These calculated values have been blurred a little, so none is exact

{"compound": "monoclinic ordered Hf0.5Zr0.5O2", "space_group": "Pc", "system": "Si–Si defect pair (Si(Hf)–Si(Hf)), compositionally ordered alloy", "method": "approximate HSE06", "remark": "the host may rearrange around Si_Hf–Si_Hf(+2)", "binding energy Eb (Fermi level at the host's own trapped hole's level, positive = bound) [eV]": 0.85}
{"compound": "gallium mononitride", "system": "F–vacancy defect pair (F(N)–V(Ga))", "method": "approximate HSE06", "binding energy Eb (F(N)²⁺ + V(Ga)⁻ ⇌ (F(N)-V(Ga))⁺, positive = bound) [eV]": 3.4}
{"compound": "monoclinic HfO2", "space_group": "P21/c", "system": "La on Hf's site next to Nb on Hf's site", "method": "approximate HSE06", "binding energy Eb (La(Hf)⁻ + Nb(Hf)⁺ ⇌ (La(Hf)-Nb(Hf))⁰, positive = bound) [eV]": 0.14}
{"compound": "elemental silicon", "system": "B–Zn defect pair (B(Si)–Zn(Si))", "method": "approximate HSE06", "binding energy Eb (B(Si)⁻ + Zn(Si)⁻ ⇌ (B(Si)-Zn(Si))²⁻, positive = bound) [eV]": -0.11}